ML estimates for real and hypothetical materials (not calculations).

With ML-r2SCAN, we obtain for monoclinic Mg₃Rh₂Ni₄ in C2/m an Im ε_inter at ħω = 3 eV of 11.1.

With ML-r2SCAN+rVV10, we obtain for orthorhombic Sc₂AlSb in Cmcm an Im ε_inter at ħω = 3 eV of 11.2.

With ML-r2SCAN, we obtain for Ta4NbRh3 in P4/mmm an Im ε_inter at ħω = 3 eV of 18.1.

With ML-r2SCAN, we obtain for BaAgIn6 in P-62c an Im ε_inter at ħω = 3 eV of 12.4.